Calculated results with some random noise added

Calculations on migration of the Ca$_\text{Ga}$–V$_\text{Ga}$ pair in gallium mononitride (q = -4) with approximate hybrid DFT (HSE06) (remark: The guest and the vacancy have formal charges of one sign, so they may repel, and be kept together only by the definition) yield a migration barrier (within the (0 0 1) plane) of 1.79 eV.

With approximate hybrid DFT (HSE06), we obtain for arsenic hopping between interstitial positions in diamond-cubic carbon (Fd$\bar{3}$m, No. 227) (q = -1) (remark: The program warned of excitonic_instability at the lowest form or on the highest hop, so an electronic state may not be the lowest; At the highest saddle the closed shell isn't the lowest electronic state; If the spin changes on the way, to 2 unpaired electrons, the barrier in r2SCAN could be as low as 7.31 eV; If the spin changes on the way, to 2 unpaired electrons, the barrier in HSE06 could be as low as 7.57 eV) a migration barrier (in all three dimensions) of 8.25 eV.

With approximate DFT (r2SCAN), we obtain for Be migration by the interstitial mechanism in BN (P63/mmc) (hexagonal, charge +2) a migration barrier (within the (0 0 1) plane) of 0.17 eV.

With approximate DFT (r2SCAN), we obtain for migration of the Li$_\text{Ca}$–V$_\text{Ca}$ pair in fluorite-type calcium difluoride (Fm$\bar{3}$m, No. 225) (q = -3) (remark: The guest and the vacancy have formal charges of one sign, so they may repel, and be kept together only by the definition) a migration barrier (in all three dimensions) of 1.99 eV.

With approximate DFT (r2SCAN), we obtain for manganese hopping between interstitial positions in bixbyite diindium trioxide (Ia$\bar{3}$, No. 206) (q = +2, unpaired electrons: 5) a migration barrier (in all three dimensions) of 1.01 eV.

With approximate DFT (r2SCAN), we obtain for migration of the Ge$_\text{Y}$–V$_\text{Y}$ pair in bixbyite yttrium sesquioxide (Ia$\bar{3}$, No. 206) (q = -2) a migration barrier (in all three dimensions) of 2.23 eV.

Calculations on Zn migration by the interstitial mechanism in MoS2 (P63/mmc) (bulk 2H, charge +2) with approximate hybrid DFT (HSE06) yield a migration barrier (within the (0 0 1) plane) of 0.21 eV.

With approximate DFT (r2SCAN), we obtain for helium hopping between interstitial positions in iridium a migration barrier (in all three dimensions) of 0.35 eV.

Calculations on La migration by the vacancy mechanism in ZrO2 (P21/c) (monoclinic, on Zr's site, paired with a vacancy of Zr, charge -5) with approximate DFT (r2SCAN) yield a migration barrier (along [0 0 1]) of 2.85 eV.

With approximate DFT (r2SCAN), we obtain for Zr migration by the interstitial mechanism in InGaAs2 (P-4m2) (ordered zinc-blende, charge +2) a migration barrier (within the (0 0 1) plane) of 0.95 eV.

With approximate DFT (r2SCAN), we obtain for Mn migration by the interstitial mechanism in Ga2O3 (C2/m) (β-phase, charge +3, unpaired electrons: 4) a migration barrier (along [0 1 0]) of 0.55 eV.

With approximate DFT (r2SCAN), we obtain for aluminum hopping between interstitial positions in polar orthorhombic hafnium(IV) oxide (Pca2$_{1}$, No. 29) (q = +1) a migration barrier (along [0 0 1]) of 2.5 eV.

Calculations on migration of the Sn$_\text{In}$–V$_\text{In}$ pair in indium monophosphide (q = -2) with approximate hybrid DFT (HSE06) yield a migration barrier (in all three dimensions) of 2.11 eV.

Calculations on gold hopping between interstitial positions in gallium(III) antimonide (q = +1) with approximate DFT (r2SCAN) yield a migration barrier (in all three dimensions) of 0.22 eV.

Calculations on migration of the N$_\text{Ge}$–V$_\text{Ge}$ pair in germanium (q = -1) with approximate hybrid DFT (HSE06) (remark: At the lowest form or the saddle a carrier is only weakly bound, and spreads over much of the supercell) yield a migration barrier (in all three dimensions) of 2.5 eV.

With approximate DFT (r2SCAN), we obtain for silver hopping between interstitial positions in tetragonal tin(II) oxide (P4/nmm, No. 129) (q = +1) a migration barrier (within the (0 0 1) plane) of 0.82 eV.

With approximate DFT (r2SCAN), we obtain for fluorine hopping between interstitial positions in orthorhombic disilicon dinitride oxide (Cmc2$_{1}$, No. 36) (q = -1) a migration barrier (along [0 0 1]) of 0.66 eV.

Calculations on Si migration by the vacancy mechanism in Cu (Fm-3m) (fcc, on Cu's site, paired with a vacancy of Cu) with approximate DFT (r2SCAN) yield a migration barrier (in all three dimensions) of 0.56 eV.

Calculations on bromine hopping between interstitial positions in corundum aluminum(III) oxide (R$\bar{3}$c, No. 167) (q = +1) with approximate hybrid DFT (HSE06) yield a migration barrier (in all three dimensions) of 1.55 eV.

With approximate DFT (r2SCAN), we obtain for hydrogen hopping between interstitial positions in rock-salt tantalum(IV) carbide (Fm$\bar{3}$m, No. 225) a migration barrier (in all three dimensions) of 0.21 eV.

With approximate DFT (r2SCAN), we obtain for N migration by the vacancy mechanism in GeO2 (P3121) (α-quartz, on O's site, paired with a vacancy of O, charge -1) (remark: At the highest saddle the closed shell isn't the lowest electronic state) a migration barrier (in all three dimensions) of 3.16 eV.

With approximate DFT (r2SCAN), we obtain for palladium hopping between interstitial positions in ordered zinc-blende Si$_{0.5}$Ge$_{0.5}$ (F$\bar{4}$3m, No. 216) (q = 0) a migration barrier (in all three dimensions) of 0.24 eV.

With approximate DFT (r2SCAN), we obtain for migration of the Co$_\text{Ag}$–V$_\text{Ag}$ pair in metallic silver a migration barrier (in all three dimensions) of 0.66 eV.

With approximate DFT (r2SCAN), we obtain for Al migration by the interstitial mechanism in ZnSe (F-43m) (zinc-blende, charge +1) a migration barrier (in all three dimensions) of 1.04 eV.

Calculations on migration of the Au$_\text{Mo}$–V$_\text{Mo}$ pair in molybdenum with approximate DFT (r2SCAN) yield a migration barrier (in all three dimensions) of 1.6 eV.

With approximate hybrid DFT (HSE06), we obtain for manganese hopping between interstitial positions in 4H-carborundum (P6$_{3}$mc, No. 186) (q = +1) (remark: The lowest form's or the saddle's largest moves, in the smaller cell and then in HSE06, add up to over 0.8 Å, so HSE06's value is less sure; At the highest saddle the closed shell isn't the lowest electronic state; If the spin changes on the way, to 2 unpaired electrons, the barrier in r2SCAN in the smaller cell could be as low as 3.01 eV; If the spin changes on the way, to 4 unpaired electrons, the barrier in r2SCAN could be as low as 2.41 eV; If the spin changes on the way, to 4 unpaired electrons, the barrier in HSE06 could be as low as 2.28 eV) a migration barrier (within the (0 0 1) plane) of 3.38 eV.

With approximate DFT (r2SCAN), we obtain for carbon hopping between interstitial positions in zinc telluride (q = 0) a migration barrier (in all three dimensions) of 1.3 eV.

With approximate DFT (r2SCAN), we obtain for migration of the W$_\text{Ti}$–V$_\text{Ti}$ pair in C54 titanium disilicide (Fddd, No. 70) (remark: In r2SCAN the search met a form with two or more host atoms on other elements' sites, 1.3 eV under the path's top) a migration barrier (in all three dimensions) of 5.3 eV.

Calculations on migration of the Al$_\text{B}$–V$_\text{B}$ pair in zinc-blende boron monoarsenide (F$\bar{4}$3m, No. 216) (q = -3) with approximate DFT (r2SCAN) (remark: The r2SCAN search in 216 sites also met a path whose top is at only about 3.4 eV) yield a migration barrier (in all three dimensions) of 3.99 eV.

With approximate DFT (r2SCAN), we obtain for vacancy-mediated vanadium diffusion on the titanium sublattice in titanium(III) nitride a migration barrier (in all three dimensions) of 3.33 eV.

Calculations on Pt migration by the vacancy mechanism in Rh (Fm-3m) (fcc, on Rh's site, paired with a vacancy of Rh) with approximate DFT (r2SCAN) yield a migration barrier (in all three dimensions) of 1.91 eV.

With approximate DFT (r2SCAN), we obtain for N migration by the vacancy mechanism in GaAs (F-43m) (zinc-blende, on As's site, paired with a vacancy of As, charge -1) (remark: The lowest form's or the saddle's largest moves, in the smaller cell and then in HSE06, add up to over 0.8 Å, so HSE06's value is less sure) a migration barrier (in all three dimensions) of 2.51 eV.